Machine-learning estimates, not calculations

Formula	Theory	Remark	Work of separation [J/m²]
cubic Nb(100)/orthorhombic Pd$_3$Te$_2$(110) junction	ML-r2SCAN+rVV10	-	3.88
R-3m PtTe(0001) on P-3m1 MgAl2C2(0001)	ML-r2SCAN+rVV10	this method failed a lab check: work of separation	0.82
Pnma TiSi(001) on F-43m CdTe(110)	ML-r2SCAN+rVV10	this method failed a lab check: work of separation	1.2
cubic FeNi$_3$(100)/tetragonal Mo$_5$Si$_3$(110) junction	ML-r2SCAN+rVV10	-	4.75
tetragonal Ti$_5$Se$_4$(100)/orthorhombic Sr$_2$PdO$_3$(001) junction	ML-r2SCAN+rVV10	this method failed a lab check: work of separation	0.27
cubic Co$_2$MnGa(110)/rhombohedral Bi$_2$Te$_3$(0001) junction	ML-r2SCAN+rVV10	this method failed a lab check: work of separation	1.02
Ba(110) deposited on Si$_2$N$_2$O(110)	ML-r2SCAN+rVV10	this method failed its lab check	2.29
orthorhombic BaPd(010)/tetragonal MnPt(101) junction	ML-r2SCAN+rVV10	-	1.51
Pm-3m MgPd(111) on F-43m CuI(111)B	ML-r2SCAN+rVV10	this method failed a lab check: work of separation	1.19
hexagonal Sm(0001)/cubic YPt$_2$(111) junction	ML-r2SCAN+rVV10	-	3.34
cubic TiN(100)/tetragonal NaMgAs(101) junction	ML-r2SCAN+rVV10	this method failed a lab check: work of separation	0.85
P63/mcm Y5Ge3(10-10) on P63/mmc Tc(10-11)	ML-r2SCAN+rVV10	-	4.01